Estimated by a model fitted to DFT

Formula  Space group  System  Theory  Remark  Result
wurtzite GaN  P63mc  Li on Ga's site next to a vacancy of Ga  ML-DFT-HSE06  shallow levels aren't counted  transition level below conduction band (0/-1) 1.93 eV
α-aluminum(III) oxide  R-3c, #167  Ge(Al)-In(Al) pair  ML-estimated DFT-HSE06  shallow levels aren't counted  transition level above valence band (-1/-3) 7.67 eV